Task: estimate the ML-r2SCAN result for a-B2O3-La2O3-GeO2 (molar ratio 39.5:21.8:38.7) (remark: a learned potential made the glass).
Answer: static relative permittivity 10.3

Task: estimate the ML-r2SCAN result for the (111) surface of SnSc4S8 in F-43m, cubic (from the bulk band edges).
Answer: E_vac − E_VBM 5.59 eV

Q: What does ML-r2SCAN give for Ba2(Se2O5)(SeO3) in P-1 (remark: without LO-TO splitting)?
A: The highest Γ-point phonon frequency is 868 1/cm.

Q: What does ML-r2SCAN give for the (110) surface of Ba2MoO5 in P212121, orthorhombic?
A: The surface energy γ is 0.55 J/m².

Q: What does ML-PBEsol + spin-orbit coupling give for BaPtAs in P63/mmc, hexagonal?
A: The electron-phonon resistivity at 300 K is 64 micro-ohm cm.

Q: What does ML-r²SCAN+U give for Ba3TeO6 in I41/a, tetragonal?
A: The shear elastic modulus is 34.1 GPa.

Task: estimate the ML-r²SCAN+rVV10 with HSE06 band edges result for Fd-3m La2Hf2O7(110) on Ia-3 Sc2O3(100).
Answer: valence band offset of La2Hf2O7 with respect to Sc2O3 0.08 eV

Q: What does ML-r²SCAN with hybrid band edges give for B0.9Si0.1O1.13N0.28 in contact with ML tungsten disulfide (remark: a learned potential made the glass; this method failed a lab check)?
A: The conduction band offset (B0.9Si0.1O1.13N0.28 relative to WS2) is 2.92 eV.

Q: What does ML-r²SCAN+rVV10 give for bilayer MnS2 (remark: this method failed a lab check)?
A: The interfacial work of separation is 0.301 J/m².

Q: What does ML-r²SCAN+rVV10 give for a bilayer of CrPS4 (remark: this method failed a lab check)?
A: The interfacial work of separation is 0.254 J/m².

Q: What does ML-r²SCAN+rVV10 give for C14H26Cu2F4O10 in P-1, triclinic?
A: The bulk modulus B is 15.9 GPa.

Task: estimate the ML-r2SCAN result for CuCoF4 in I-4, tetragonal.
Answer: formation enthalpy -1.96 eV atom⁻¹

Q: What does ML-r²SCAN+rVV10 give for BaAg2SnSeS3 in P1, triclinic (at 300 K)?
A: The κL (isotopically pure) is 0.68 W/mK.

Task: estimate the ML-r²SCAN+rVV10 result for Ba2ZnSbAs in Cmc21, orthorhombic (remark: without LO-TO splitting).
Answer: highest Γ-point phonon frequency 206 1/cm

Task: estimate the ML-r2SCAN result for Sr3Ca3MoSO12 in P21/c.
Answer: bulk modulus B 112 GPa

Q: What does ML-r2SCAN give for AgMnO2 in P3m1?
A: The formation enthalpy is -1.38 eV atom⁻¹.

Task: estimate the ML-r2SCAN result for NiPdAs in Pm, monoclinic.
Answer: ħω_p 3.76 eV

Task: estimate the ML-r2SCAN result for the (103) surface of Cu7In3 in P21/m, monoclinic.
Answer: surface energy γ 1.05 J/m²

Q: What does ML-HSE06 give for KAg2MoO2F6 in Pc, monoclinic?
A: The estimated E_gap is 1.64 eV.

Q: What does ML-r2SCAN give for the (111) surface of Nb3Ge in Pm-3m?
A: The work function is 4.27 eV.

Task: estimate the ML model of a learned potential result for amorphous Ga14Se86.
Answer: ρ 4.25 g/cm^3

Q: What does ML-HSE06 give for the (210) surface of BeSb2O6 in P42/mnm, tetragonal (from the bulk band edges)?
A: The E_vac − E_VBM is 8.83 eV.

Q: What does ML-PBEsol give for Rb2CN2 in C2/m, monoclinic?
A: The estimated E_gap is 2.84 eV.

Task: estimate the ML model of a dielectric-dependent hybrid + spin-orbit coupling result for the interface of β-Al0.75Ga1.25O3 with β-Al0.25In0.5Ga1.25O3 grown on β-Ga2O3(001) (remark: this method failed a lab check).
Answer: valence band offset of β-Al0.75Ga1.25O3 with respect to β-Al0.25In0.5Ga1.25O3 -0.24 eV

Q: What does ML-r²SCAN+U give for Cs2FeF6 in Fm-3m (remark: without LO-TO splitting)?
A: The highest Γ-point phonon frequency is 591 1/cm.

Q: What does ML-r²SCAN with HSE06 band edges give for a vanadium diboride contact to β-Ga2O3(100) (remark: this method failed a lab check)?
A: The n-SBH is 0.17 eV.

Q: What does ML-r2SCAN give for MoIr5 in Cmmm, orthorhombic?
A: The bulk modulus B is 362 GPa.

Q: What does ML-r2SCAN give for Mg3IrSn3 in P63/mmc?
A: The formation enthalpy is -0.23 eV atom⁻¹.

Q: What does ML-r2SCAN give for a-HfO2-ZnO-Al2O3 (molar ratio 84.1:13.3:2.6) (remark: a learned potential made the glass)?
A: The static relative permittivity is 18.4.

Q: What does ML-r2SCAN give for Co50W31Al19 metallic glass (remark: a learned potential made the glass; the modulus is about 15% above a fully relaxed glass's)?
A: The Young's modulus is 183 GPa.

Task: estimate the ML-r²SCAN with HSE06 band edges result for a H interstitial defect in La3TiSbAu2O12 in Cmc21, orthorhombic (in the growth that favours it most) (remark: further charges may be stable).
Answer: ΔHf (EF = E_VBM + Eg/2) 0.41 eV

Task: estimate the ML-r²SCAN+rVV10 with HSE06 band edges result for CuPd(110)/barium sulfate (100).
Answer: n-SBH 3.67 eV